Calculated results with some random noise added

approximate HSE06 run on zircon-type HfSiO4, nearest-neighbour pair of a single Y atom replacing Hf and substitutional Y on the Hf site finished: energy of the 0/-1 transition above the valence band top = 0.28 eV
approximate HSE06 run on monoclinic ZrO2, Ge_Zr-Nb_Zr complex finished: binding energy of the +1 complex = 0.17 eV
approximate HSE06 run on α-quartz SiO2 in P3221, C_Si-O_i pair (remark: C_Si–O_i(-2) is lower with its parts further apart; some electrons of C_Si(-2) may be the host's own; the host may rearrange around C_Si(-2)) finished: binding energy with the Fermi level at the conduction band's bottom = 0.04 eV
approximate HSE06 run on wurtzite AlN, 1NN complex of the Ge-on-Al substitution with Zr substituting for Al (remark: the host may rearrange around Ge_Al–Zr_Al(-2)) finished: binding energy of the complex formed via Ge_Al(-1) + Zr_Al(-1) → Ge_Al–Zr_Al(-2) = 0.89 eV
approximate HSE06 run on diamond cubic Si in Fd-3m, nearest-neighbour pair of substitutional As on the Si site and S occupying one Si site finished: Fermi-level-dependent binding energy at the conduction band's bottom = 1.28 eV
approximate HSE06 run on 4H-SiC, Ga_Si-Sc_Si pair finished: pair binding energy (Ga_Si(-1) + Sc_Si(0) → Ga_Si–Sc_Si(-1)) = 0.26 eV
approximate HSE06 run on germanium, single Ga atom replacing Ge with the In-on-Ge substitution as its nearest neighbour finished: charge-conserving binding energy for Ga_Ge(-1) + In_Ge(-1) + h⁺ → Ga_Ge–In_Ge(-1) = -0.28 eV
approximate HSE06 run on polar orthorhombic HfO2, substitutional Al on the Hf site and the Y-on-Hf substitution side by side finished: binding energy with the Fermi level at mid-gap = -0.42 eV
approximate HSE06 run on alpha-Al2O3, Si substituting for Al in the first coordination shell of the C-on-O substitution finished: charge-conserving binding energy for C_O(-2) + Si_Al(+1) → C_O–Si_Al(-1) = 2.02 eV
approximate HSE06 run on bixbyite Y2O3, complex of hafnium on the yttrium site and a hafnium atom occupying an yttrium site finished: CBM-referenced depth of ε(+1/0) = 0.58 eV
approximate HSE06 run on HfZrO4 in Pc, Y substituting for Zr immediately neighbouring La substituting for Zr, an ordered alloy finished: depth of the 0/-2 level below the CBM = 4.56 eV
approximate HSE06 run on wurtzite ZnO in P63mc, S_O substitutional defect paired with an interstitial H atom at nearest-neighbour distance finished: binding energy of the +1 complex = -0.23 eV